Machine-learning estimates, not calculations

Compound; Symmetry; System; Method; Result
HfZrO4; Pc; nearest-neighbour pair of Ga at a site normally held by O and substitutional Si on the Hf site, an ordered alloy; ML-predicted HSE06; energy released by the reaction Ga_O(-1) + Si_Hf(0) → Ga_O–Si_Hf(-1) 1.93 eV
zinc-blende GaP; F-43m; Si_P-K_i pair; ML-predicted HSE06; binding energy (positive if they attract) (Si_P(-1) + K_i(+1) → Si_P–K_i(0)) 0.5 eV
monoclinic HfO2; P21/c; Be substituting for Hf next to one Ta atom in place of a host Hf atom; ML-predicted HSE06; association energy for Be_Hf(-2) + Ta_Hf(-1) → Be_Hf–Ta_Hf(-3) -0.13 eV
bixbyite In2O3; Ia-3; Be_In substitution next to a zirconium atom occupying an indium site; surrogate HSE06; pair binding energy (Be_In(-1) + Zr_In(+1) → Be_In–Zr_In(0)) 0.52 eV
hexagonal BN; -; 1NN complex of a vacancy on the B sublattice with the F_N substitutional defect; ML-HSE06; binding energy associated with F_N(+1) + v_B(-1) → F_N–v_B(0) 5.05 eV
θ-Al2O3; -; substitutional As on the O sublattice next to Zr replacing an Al atom; ML-HSE06; binding energy of the pair in charge state +1 0.24 eV
silicon; -; complex of gallium replacing a silicon atom and a potassium atom at an interstitial site; estimated HSE06; binding energy at E_F = mid-gap 0.6 eV
sinoite (Si2N2O); -; single I atom replacing O next to Te occupying one O site; surrogate HSE06; binding energy (attraction positive) for I_O(+1) + Te_O(+1) → I_O–Te_O(+2) -0.18 eV